P42/mnm RuO2(100) on Fm-3m Cu(111), fit 4 was studied in ML-r²SCAN+rVV10 (remark: this method failed a lab check), where its work of separation (WoS) equals 1.92 J/m2.